## LiCaH (space group P4/nmm)
ML-DFT (r2SCAN) results
shear modulus of elasticity: 14.8 GPa

## cubic SrO(100) deposited on cubic ZnTe(110), lattice match 2
ML-r2SCAN+rVV10 results
remark: this method failed a lab check
work of separation (WoS): 0.41 J m⁻²